Machine-learning estimates for known or invented materials (not simulated directly):

Calculations on glassy Si20.7Y10.7La8.3O41N19.3 with ML-r2SCAN+rVV10 (remark: a learned potential made the glass) yield a Young's modulus of elasticity of 105 GPa. With ML-r2SCAN+rVV10, we obtain for glassy Hf-Al-Zr-O (cation ratio Hf:Al:Zr = 50:39:11) (remark: a learned potential made the glass) a Young's modulus of elasticity of 153 GPa. Calculations on melt-quenched amorphous zirconium-niobium-scandium-nickel (52 at.% Zr, 31 at.% Nb, 9 at.% Sc and 8 at.% Ni) with ML-r2SCAN (remark: a learned potential made the glass; the modulus is about 15% above a fully relaxed glass's) yield a Young's modulus of elasticity of 70 GPa. With ML-r2SCAN+rVV10, we obtain for amorphous Pb3Te63Se34 (remark: a learned potential made the glass) a Young's modulus of elasticity of 18.0 GPa. Calculations on glassy gallium-tellurium-selenium (31 at.% Ga, 11 at.% Te and 58 at.% Se) with ML-r2SCAN+rVV10 (remark: a learned potential made the glass) yield a Young's modulus of elasticity of 27.5 GPa. With ML-r2SCAN+rVV10, we obtain for glassy Ta-Si-Sc-Al-O (cation ratio Ta:Si:Sc:Al = 48:24:18:10) (remark: a learned potential made the glass) a Young's modulus of elasticity of 90 GPa. With ML-r2SCAN+rVV10, we obtain for glassy La-Ti-Ta-Nb-O (cation ratio La:Ti:Ta:Nb = 51:21:18:10) (remark: a learned potential made the glass) a Young's modulus of elasticity of 88 GPa. Calculations on melt-quenched amorphous calcium-aluminum-nickel-tungsten (33 at.% Ca, 32 at.% Al, 18 at.% Ni and 17 at.% W) with ML-r2SCAN (remark: a learned potential made the glass; the modulus is about 15% above a fully relaxed glass's) yield a Young's modulus of elasticity of 54 GPa. Calculations on glassy iron-tellurium (36 at.% Fe and 64 at.% Te) with ML-r2SCAN+rVV10 (remark: a learned potential made the glass) yield a Young's modulus of elasticity of 27.1 GPa. With ML-r2SCAN+rVV10, we obtain for glassy P-Ti-La-O (cation ratio P:Ti:La = 70:17:13) (remark: a learned potential made the glass) a Young's modulus of elasticity of 59 GPa. Calculations on glassy Si25.6Zr7.4La5.8O34.3N26.9 with ML-r2SCAN+rVV10 (remark: a learned potential made the glass) yield a Young's modulus of elasticity of 124 GPa. Calculations on amorphous Si89Na6Co5 oxide with ML-r2SCAN+rVV10 (remark: a learned potential made the glass) yield a Young's modulus of elasticity of 66 GPa. Calculations on glassy Si-Nb-Zr-O (cation ratio Si:Nb:Zr = 43:31:26) with ML-r2SCAN+rVV10 (remark: a learned potential made the glass) yield a Young's modulus of elasticity of 72 GPa. Calculations on amorphous Mg45Te42Ga13 oxide with ML-r2SCAN+rVV10 (remark: a learned potential made the glass) yield a Young's modulus of elasticity of 70 GPa. Calculations on melt-quenched amorphous iron-cobalt-niobium (38 at.% Fe, 31 at.% Co and 31 at.% Nb) with ML-r2SCAN (remark: a learned potential made the glass; the modulus is about 15% above a fully relaxed glass's) yield a Young's modulus of elasticity of 144 GPa. Calculations on glassy Nb-doped Y2O3 (20 cation % Nb) with ML-r2SCAN+rVV10 (remark: a learned potential made the glass) yield a Young's modulus of elasticity of 111 GPa.